Estimated by a model fitted to DFT

ordered Hf$_{0.5}$Zr$_{0.5}$O$_{2}$ in Pc, Hf–Fe complex ($\mathrm{Hf_{Zr}}$–$\mathrm{Fe_{Zr}}$), ordered alloy phase by surrogate HSE06 => pair binding energy (($\mathrm{Fe_{Zr}}$-$\mathrm{Hf_{Zr}}$)$^{3-}$ from $\mathrm{Fe_{Zr}}^{3-}$ + $\mathrm{Hf_{Zr}}^{0}$, positive = bound) 0.15 eV
zinc blende silicon carbide, Co–F complex ($\mathrm{Co_{i}}$–$\mathrm{F_{Si}}$) by surrogate HSE06 => pair binding energy (Fermi energy at mid-gap, positive = bound) 1.29 eV
carbon in Fd$\bar{3}$m, O–Lu complex ($\mathrm{O_{i}}$–$\mathrm{Lu_{C}}$) by ML-estimated HSE06 => pair binding energy (($\mathrm{Lu_{C}}$-$\mathrm{O_{i}}$)$^{3-}$ from $\mathrm{Lu_{C}}^{1-}$ + $\mathrm{O_{i}}^{2-}$, positive = bound) 0.59 eV
monoclinic hafnium oxide in P2$_{1}$/c, Na–S complex ($\mathrm{Na_{i}}$–$\mathrm{S_{O}}$) by ML-HSE06 => pair binding energy (Fermi energy at mid-gap, positive = bound) 0.14 eV
gallium nitride, Nb–In complex ($\mathrm{Nb_{Ga}}$–$\mathrm{In_{Ga}}$) by ML-HSE06 => pair binding energy (neutral pair from neutral constituents, positive = bound) 0.08 eV
rutile germanium dioxide, S interstitial migration, q = 0 by surrogate HSE06 => migration barrier 0.9 eV
low quartz (silica), Sc–F complex ($\mathrm{Sc_{Si}}$–$\mathrm{F_{O}}$) by surrogate HSE06 => pair binding energy (neutral pair from neutral constituents, positive = bound) 6.53 eV
orthorhombic disilicon dinitride oxide, Te–vacancy pair moving on the N sublattice, q = +2 by estimated r2SCAN => migration barrier 4.4 eV
β-Ga2O3 in C2/m, interstitial Cu next to interstitial vanadium (V, which isn't a vacancy) by ML-HSE06 (remark: shallow levels aren't counted) => E$_{c}$ − ε(1+/0) 0.14 eV
cubic scandium oxide in Ia$\bar{3}$, C–Hf complex ($\mathrm{C_{i}}$–$\mathrm{Hf_{Sc}}$) by ML-HSE06 (remark: shallow levels aren't counted) => ε(2-/3-) − E$_{v}$ 5.62 eV
monoclinic zirconia in P2$_{1}$/c, Mg–In complex ($\mathrm{Mg_{Zr}}$–$\mathrm{In_{Zr}}$) by ML-HSE06 => pair binding energy (($\mathrm{In_{Zr}}$-$\mathrm{Mg_{Zr}}$)$^{1+}$ from $\mathrm{In_{Zr}}^{0}$ + $\mathrm{Mg_{Zr}}^{1+}$, positive = bound) 0.79 eV
wurtzite AlN in P63mc, Zn on Al's site next to interstitial vanadium (V, which isn't a vacancy) by estimated HSE06 => pair binding energy (($\mathrm{Zn_{Al}}$-$\mathrm{vanadium_{i}}$)$^{2+}$ from $\mathrm{Zn_{Al}}^{1-}$ + $\mathrm{vanadium_{i}}^{3+}$, positive = bound) 2.27 eV
2H-tungsten diselenide, Ti–Mg complex ($\mathrm{Ti_{W}}$–$\mathrm{Mg_{W}}$) by ML-predicted HSE06 => pair binding energy (($\mathrm{Mg_{W}}$-$\mathrm{Ti_{W}}$)$^{2-}$ from $\mathrm{Mg_{W}}^{1-}$ + $\mathrm{Ti_{W}}^{1-}$, positive = bound) 0.22 eV
zirconium silicate in I4$_{1}$/amd, S–Hf complex ($\mathrm{S_{O}}$–$\mathrm{Hf_{Si}}$) by ML-HSE06 (remark: shallow levels aren't counted) => ε(2+/0) − E$_{v}$ 1.93 eV
hexagonal lanthanum oxide, Se–vacancy pair moving on the O sublattice, q = 0 by ML-predicted r2SCAN => migration barrier 2.89 eV
alpha-Al2O3 in R-3c, Ga on Al's site next to interstitial Co by ML-estimated HSE06 (remark: shallow levels aren't counted) => ε(1-/2-) − E$_{v}$ 7.91 eV